* Al2AmSe4 (space group Cccm): ML-r2SCAN+rVV10 mh* 16.4 mₑ